Surrogate-model predictions

Calculations on diffusion of Hf-site Cu via Hf vacancies in monoclinic hafnium(IV) oxide (q=-6) with ML-r²SCAN yield a migration barrier of 2.4 eV.